interface between W(110) and rutile-type SnO2(110); ML-r2SCAN+rVV10 (remark: this method failed a lab check); work of separation: 2.58 J/m²